Formula  Symmetry  Functional  Hole mass [m_e]
C10H10O2S2  C2/c, monoclinic  ML-r²SCAN+rVV10  4.9
AlIn2Nb5Np2O17  C2/m, monoclinic  ML-r2SCAN meta-GGA  11.6
AlInS4Zn  P1, triclinic  ML-r²SCAN+rVV10  1.34
ScGaTe2Se  P21/m  ML-r²SCAN+rVV10  0.47
C11H11BrN2O2  P21, monoclinic  ML-r²SCAN+rVV10  8.2
Sr3CrSn2O9  P-62m  ML-r²SCAN+U  5.0
IrSbS3  Pnma  ML-r²SCAN+rVV10  0.73
Cl2PtS2  C2/m, monoclinic  ML-r²SCAN+rVV10  1.11
C12H10N2In2  P21, monoclinic  ML-r²SCAN+rVV10  4.0
F30Fe3Pd4Tl3V2  I4mm, tetragonal  ML-r²SCAN+U  10.8
Nb12Ni8O40Se  P1, triclinic  ML-r2SCAN meta-GGA  13.1
CoO6PtTa  P42nm, tetragonal  ML-r²SCAN+U  4.4
CaMgS4Sn2  R-3m, rhombohedral  ML-r²SCAN+rVV10  0.41
Bi2O6Pu  C2/m, monoclinic  ML-r²SCAN+rVV10  2.14
Ga3LaO24Rh9Sc3  Pna21, orthorhombic  ML-r2SCAN meta-GGA  7.9
FeO7ScSi2  Amm2, orthorhombic  ML-r²SCAN+U  5.1
Au2CaF8  P4/mcc, tetragonal  ML-r2SCAN meta-GGA  4.1
As10O30Pb2Sn3  Cmm2, orthorhombic  ML-r2SCAN meta-GGA  3.6
C6H8Cl4N4Pt  C2/c  ML-r²SCAN+rVV10  8.1
Ag2CrO4  I-42m  ML-r2SCAN meta-GGA  1.84
Rb2BeCoCl6  Fm-3m  ML-r²SCAN+U+rVV10  2.40
KNa2ScSi6O15  Imma  ML-r2SCAN meta-GGA  7.8
SeTeZn2  R3m, rhombohedral  ML-r²SCAN+rVV10  0.48
C2H6N4O4PK  Fdd2  ML-r²SCAN+rVV10  15.3